{"formula": "ordered Mg0.75Cd0.25Se", "sg": "Pmn2_1", "case": "point defect Mg_{i}", "xc": "ML-r²SCAN+rVV10 with HSE06 band edges", "remark": "further charges may be stable", "transition level above valence band (+1/0) [eV]": 2.8}
{"formula": "Mg2TiO4", "sg": "P4_122", "case": "point defect As_{O}", "xc": "ML-r²SCAN with HSE06 band edges", "remark": "further charges may be stable", "transition level above valence band (+1/0) [eV]": 3.1}
{"formula": "KMgAs3O9", "sg": "I212121", "case": "N on O's site", "xc": "ML-HSE06", "remark": "further charges may be stable", "transition level above valence band (+1/0) [eV]": 1.0}
{"formula": "Zr3GeO8", "sg": "I-42m", "case": "point defect Ga_{Zr}", "xc": "ML-r²SCAN with HSE06 band edges", "remark": "further charges may be stable", "transition level above valence band (+1/0) [eV]": 0.8}
{"formula": "CdO2", "sg": "P-3m1", "case": "point defect Vac_{O}", "xc": "ML-r²SCAN+rVV10 with HSE06 band edges", "remark": "further charges may be stable", "transition level above valence band (+1/0) [eV]": 0.6}
{"formula": "InGaO3", "sg": "R-3", "case": "point defect Sn_{In}", "xc": "ML-HSE06", "remark": "further charges may be stable", "transition level above valence band (+1/0) [eV]": 3.4}
{"formula": "ZnGeO3", "sg": "R3c", "case": "point defect H_{i}", "xc": "ML-r²SCAN with HSE06 band edges", "remark": "further charges may be stable", "transition level above valence band (+1/0) [eV]": 3.7}
{"formula": "MgSnN2", "sg": "I-42d", "case": "point defect N_{Sn}", "xc": "ML-HSE06", "remark": "further charges may be stable", "transition level above valence band (+1/0) [eV]": 2.0}
{"formula": "Mg6Sn5P12", "sg": "I-43m", "case": "point defect P_{i}", "xc": "ML-HSE06", "remark": "further charges may be stable", "transition level above valence band (+1/0) [eV]": 0.9}
{"formula": "Ba5Sm2Sn2Mo4O24", "sg": "I4/mmm", "case": "point defect Sc_{Ba}", "xc": "ML-r²SCAN with HSE06 band edges", "remark": "further charges may be stable; 4f levels left out", "transition level above valence band (+1/0) [eV]": 2.8}
{"formula": "HoAgGeTe4", "sg": "I-4", "case": "Ge on the Ho site", "xc": "ML-r²SCAN+rVV10 with HSE06 band edges", "remark": "further charges may be stable; 4f levels left out", "transition level above valence band (+1/0) [eV]": 0.2}
{"formula": "Se", "sg": "P3_121", "case": "point defect N_{Se}", "xc": "ML-HSE06", "remark": "further charges may be stable", "transition level above valence band (+1/0) [eV]": 0.1}
{"formula": "CdGa2Te4", "sg": "P-42_1m", "case": "point defect H_{i}", "xc": "ML-r²SCAN with HSE06 band edges", "remark": "further charges may be stable", "transition level above valence band (+1/0) [eV]": 1.0}
{"formula": "InSe", "sg": "C2/m", "case": "point defect F_{Se}", "xc": "ML-r²SCAN+rVV10 with HSE06 band edges", "remark": "further charges may be stable", "transition level above valence band (+1/0) [eV]": 1.3}
{"formula": "CaSn(CO3)2", "sg": "P2_12_12", "case": "point defect Ca_{i}", "xc": "ML-HSE06", "remark": "further charges may be stable", "transition level above valence band (+1/0) [eV]": 3.2}
{"formula": "TlHCO2", "sg": "Pnna", "case": "N on O's site", "xc": "ML-HSE06", "remark": "further charges may be stable", "transition level above valence band (+1/0) [eV]": 1.1}
{"formula": "K3OCl", "sg": "Pm-3m", "case": "Cl on O's site", "xc": "ML-HSE06", "remark": "further charges may be stable", "transition level above valence band (+1/0) [eV]": 2.4}
{"formula": "CdInSbTe", "sg": "R3m", "case": "Mn on Cd's site", "xc": "ML-HSE06", "remark": "further charges may be stable", "transition level above valence band (+1/0) [eV]": 0.0}
{"formula": "Sr2HfO4", "sg": "I4/mmm", "case": "Nb on Hf's site", "xc": "ML-r²SCAN with HSE06 band edges", "remark": "further charges may be stable", "transition level above valence band (+1/0) [eV]": 4.0}
{"formula": "Ba2Nb2O7", "sg": "Cmc2_1", "case": "point defect H_{i}", "xc": "ML-HSE06", "remark": "further charges may be stable", "transition level above valence band (+1/0) [eV]": 3.8}
{"formula": "ThNI", "sg": "P4/nmm", "case": "interstitial Th", "xc": "ML-DD-RSH-CAM", "remark": "further charges may be stable", "transition level above valence band (+1/0) [eV]": 2.9}
{"formula": "ordered Sn0.5Ge0.5O2", "sg": "Cmmm", "case": "point defect H_{i}", "xc": "ML-r²SCAN with HSE06 band edges", "remark": "further charges may be stable", "transition level above valence band (+1/0) [eV]": 2.9}
{"formula": "CuZn2BTe4", "sg": "I-42m", "case": "point defect Cd_{Cu}", "xc": "ML-r²SCAN with HSE06 band edges", "remark": "further charges may be stable", "transition level above valence band (+1/0) [eV]": 1.8}
{"formula": "Ca2BiF", "sg": "P2_1/c", "case": "point defect Cr_{Ca}", "xc": "ML-r²SCAN+rVV10 with HSE06 band edges", "remark": "further charges may be stable", "transition level above valence band (+1/0) [eV]": 0.2}
{"formula": "BaZn15S16", "sg": "Pm", "case": "point defect S_{Ba}", "xc": "ML-HSE06", "remark": "further charges may be stable", "transition level above valence band (+1/0) [eV]": 0.6}
{"formula": "CaAu2O4", "sg": "I4_1/a", "case": "point defect F_{O}", "xc": "ML-HSE06", "remark": "further charges may be stable", "transition level above valence band (+1/0) [eV]": 2.1}
{"formula": "AgIn5S8", "sg": "F-43m", "case": "Sm on In's site", "xc": "ML-HSE06", "remark": "further charges may be stable; 4f levels left out", "transition level above valence band (+1/0) [eV]": 0.1}
{"formula": "Al11O15N", "sg": "P1", "case": "point defect S_{N}", "xc": "ML-HSE06", "remark": "further charges may be stable", "transition level above valence band (+1/0) [eV]": 5.2}
{"formula": "Ca3AlP3", "sg": "P21/c", "case": "interstitial Al", "xc": "ML-r²SCAN+rVV10 with HSE06 band edges", "remark": "further charges may be stable", "transition level above valence band (+1/0) [eV]": 1.8}
{"formula": "andalusite (Al2SiO5)", "case": "point defect Cl_{O}", "xc": "ML-HSE06", "remark": "further charges may be stable", "transition level above valence band (+1/0) [eV]": 5.4}
{"formula": "MgCdSi2P4", "sg": "I-4", "case": "In on Cd's site", "xc": "ML-r²SCAN with HSE06 band edges", "remark": "further charges may be stable", "transition level above valence band (+1/0) [eV]": 2.1}
{"formula": "OsAsS", "sg": "P2_1/c", "case": "point defect Os_{S}", "xc": "ML-HSE06", "remark": "further charges may be stable", "transition level above valence band (+1/0) [eV]": 0.5}